Machine-learning estimates, not calculations

| crystal | space group | case | theory | remark | result |
|---|---|---|---|---|---|
| cubic Sc2O3 | Ia-3 | Na on Sc's site next to Sr on Sc's site | ML-predicted HSE06 | shallow levels aren't counted | (3-/-) level relative to the valence band maximum 1.61 eV |
| o-HfO$_{2}$ | Pca2$_{1}$, orthorhombic | Be substitutional on Hf paired with an O interstitial | estimated HSE06 | - | pair binding energy (positive = bound) for neutral defects 1.97 eV |